Formula & Space group & System & Method & Remark & Result \\
\hline
InTe(100) contact to Cu3NbSe4(110) & - & - & ML-r2SCAN+rVV10 with HSE06 band edges & this method failed a lab check & electron barrier 1.24 eV \\
NbCu2KSe4 & Ama2, no. 40 & titanium substitutional on niobium (Ti(Nb)), in the growth that favours it most & ML-r2SCAN+rVV10 with HSE06 band edges & further charges may be stable & formation energy with Fermi level in mid gap -0.13 eV \\
HgAg2GeS4 & R32, no. 155 & - & ML-r2SCAN+rVV10 & - & mean electron effective mass 0.178 electron masses \\
SbSe2 & Immm, no. 71 & - & ML-PBEsol + SOC & - & resistivity at 300 K 52 μΩ cm \\
amorphous Ta41Zn38Y21 oxide & - & - & ML-r2SCAN+rVV10 & a learned potential made the glass & Young's modulus 100 GPa \\
Mg7Eu3Ge4 & C2/m, no. 12 & - & ML-DFT (r2SCAN) & - & plasma frequency 1.62 eV \\
Rh3PdLa2 & R-3m, no. 166 & - & ML-DFT (r2SCAN) & - & bulk modulus 137 GPa \\
Ag2SrSeS & I4cm, no. 108 & - & ML-r2SCAN+rVV10 & - & mean electron effective mass 0.248 electron masses \\
Ga0.0625In0.9375As/Al0.125Ga0.875As0.9375P0.0625 heterojunction, (001) orientation, at the in-plane lattice constant of InP & - & - & ML-HSE06 + SOC & this method failed a lab check & electron barrier from the first layer into the second 0.50 eV \\
VTmGe & P-6, no. 174 & - & ML-DFT (r2SCAN) & 4f levels left out & estimated band gap 0.00 eV \\
(100) AlCdAgTe3 surface & I-42d, no. 122 & from the bulk band edges & ML-hybrid DFT (HSE06) & - & ionization potential 5.67 eV \\
Ga2FeO4 & P1, no. 1 & - & ML-r2SCAN+U & - & mean electron effective mass 0.31 electron masses \\
(2-1-11) RhCuSrS3 surface & P-31m, no. 162 & from the bulk band edges & ML-DFT (r2SCAN) & - & ionization potential 4.49 eV \\
(131) PtRu5Sc6 surface & Cmmm, no. 65 & - & ML-DFT (r2SCAN) & - & work function 4.03 eV \\
Fm-3m LaN(100) on F-43m ScPtSb(110), fit 2 & - & - & ML-r2SCAN+rVV10 with HSE06 band edges & - & valence offset (film less substrate) -1.26 eV \\
GaSBr7 & Pc & - & ML-hybrid DFT (HSE06) & - & estimated band gap 3.12 eV \\
monolayer antimonene on PtTe & - & - & ML-r2SCAN+rVV10 with HSE06 band edges & this method failed a lab check & electron barrier 1.11 eV \\
amorphous Ge33Ga7Si5S55 & - & - & ML-r2SCAN+D3 & a learned potential made the glass & formation energy -0.32 eV/atom \\
CaSnO3/AgTa0.25Sb0.75O3 on LSAT(001) & - & - & an ML model of a dielectric-dependent hybrid + SOC & this method failed a lab check & hole barrier from the first layer into the second -1.26 eV \\
1L PtSe2/Cd(10-10) interface & - & - & ML-r2SCAN+rVV10 with HSE06 band edges & this method failed a lab check & electron barrier 0.68 eV \\
Sc3AuSe4 & R-3m, no. 166 & - & ML-r2SCAN+rVV10 & - & estimated band gap 0.39 eV \\
Cd(0001)/LiCl(001) (rock salt structure) interface & - & - & ML-r2SCAN+rVV10 & this method failed a lab check & work of separation 0.26 J/m² \\
(311) PtRhGe surface & F-43m, no. 216 & - & ML-DFT (r2SCAN) & - & surface energy 1.76 J/m² \\
CO2 & C2/m & (110) surface, from the bulk band edges & ML-DFT (r2SCAN) & - & ionization potential 9.18 eV \\
amorphous Si76La18B6 oxynitride with 53% N & - & - & ML-r2SCAN with HSE06's shift & a learned potential made the glass; this method failed a lab check & estimated Tauc gap 4.69 eV \\
GaSb & F-43m, no. 216 & antimony-on-gallium antisite defect (Sb(Ga)) & ML-r2SCAN+rVV10 with HSE06 band edges & further charges may be stable & transition level above valence band (+1/0) 0.68 eV \\
Mn2V4N & Fd-3m, no. 227 & - & ML-DFT (r2SCAN) & - & plasma frequency 1.92 eV \\
(001) Li4B2SeO8 surface & I-42m, no. 121 & - & ML-r2SCAN+rVV10 & - & ionization potential 6.47 eV \\
(01-18) SnLaPb2NaSe5 surface & R3m, no. 160 & - & ML-DFT (r2SCAN) & - & surface energy 0.31 J/m² \\
V4LaO10 & P-1, no. 2 & - & ML-r2SCAN+U & - & hole mass 6.0 m_e \\
Al92W8 amorphous alloy (density 2.129 g/cm³) & - & - & ML-r2SCAN+rVV10 & a learned potential made the glass & Young's modulus 103 GPa \\
ZnIrCaSr & P63/mcm, no. 193 & - & ML-DFT (r2SCAN) & - & estimated band gap 0.00 eV \\